Machine-learning estimates, not calculations

* P63/mmc La(0001) on R-3c InF3(0001): ML-estimated r²SCAN+rVV10 (remark: this method failed a lab check: work of separation) work of interfacial separation 4.07 J/m^2
* SrBi2O4 (100) covered by BaAgP (10-12): ML-estimated r²SCAN+rVV10 work of interfacial separation 0.57 J/m^2
* K3Bi (0001) covered by Sn (110): ML-estimated r²SCAN+rVV10 (remark: this method failed a lab check: work of separation) work of interfacial separation 0.78 J/m^2
* orthorhombic perovskite-type LaScO3 (100)–Ir (111) interface: ML-estimated r²SCAN+rVV10 (remark: this method failed a lab check: a work of adhesion's change between two substrates) work of separation (WoS) 1.62 J/m^2
* TaSi2 (0001) covered by Be (0001): ML-estimated r²SCAN+rVV10 work of interfacial separation 3.11 J/m^2
* Hf(0001) on YB6(111) (calcium hexaboride structure): ML-estimated r²SCAN+rVV10 (remark: this method has passed no lab check, and failed one on pairs that react) work of separation (WoS) 3.47 J/m^2
* PdCu3 (100) covered by IrO2 (110): ML-estimated r²SCAN+rVV10 work of interfacial separation 2.54 J/m^2
* MgAl2C2 (0001) covered by CoB (001): ML-estimated r²SCAN+rVV10 (remark: this method failed a lab check: work of separation) work of interfacial separation 2.84 J/m^2
* LuRh2 (111) covered by Ta (110): ML-estimated r²SCAN+rVV10 work of interfacial separation 5.24 J/m^2
* Sb2Te (0001) covered by TiRe (111): ML-estimated r²SCAN+rVV10 work of interfacial separation 3.37 J/m^2
* HfO2 (001) (baddeleyite type)–Sc (0001) interface: ML-estimated r²SCAN+rVV10 (remark: this method failed a lab check: a work of adhesion's change between two substrates) work of separation (WoS) 2.53 J/m^2
* Ba2OTe (001) covered by CaAgAs (10-10): ML-estimated r²SCAN+rVV10 work of interfacial separation 0.69 J/m^2
* TiAl3 (101) covered by IrGe (001): ML-estimated r²SCAN+rVV10 work of interfacial separation 3.52 J/m^2
* P6/mmm YSi2(11-20) on P4/mmm K2PdCl4(100): ML-estimated r²SCAN+rVV10 (remark: this method failed a lab check: work of separation) work of interfacial separation 0.4 J/m^2
* YRh2 (111) covered by Ti (0001): ML-estimated r²SCAN+rVV10 work of interfacial separation 3.79 J/m^2
* TaIr3 (111) covered by Pd3Sn (111): ML-estimated r²SCAN+rVV10 work of interfacial separation 4.41 J/m^2
* tungsten carbide-type MoC (10−10)–Ag (001) interface: ML-estimated r²SCAN+rVV10 (remark: this method has passed no lab check, and failed one on pairs that react) work of separation (WoS) 2.56 J/m^2
* Fm-3m TiN(100) on F-43m NiMnSb(110): ML-estimated r²SCAN+rVV10 work of interfacial separation 1.71 J/m^2
* MnO2 (100) covered by Nb3Pt (110): ML-estimated r²SCAN+rVV10 (remark: this method failed a lab check: work of separation) work of interfacial separation 4.26 J/m^2
* NbRu (111) covered by ZrTe (11-20): ML-estimated r²SCAN+rVV10 work of interfacial separation 3.17 J/m^2
* ferroelectric orthorhombic ZrO2 (100) covered by LiGa (111): ML-estimated r²SCAN+rVV10 (remark: this method failed a lab check: work of separation) work of interfacial separation 1.12 J/m^2
* MoP (0001) covered by TiAl3 (001): ML-estimated r²SCAN+rVV10 work of interfacial separation 5.05 J/m^2
* Ir4Si5 (100) covered by TaAs (001): ML-estimated r²SCAN+rVV10 work of interfacial separation 3.29 J/m^2
* lithium metasilicate-type Li2SiO3 (100)–Os (0001) interface: ML-estimated r²SCAN+rVV10 (remark: this method failed a lab check: a work of adhesion's change between two substrates) work of separation (WoS) 0.61 J/m^2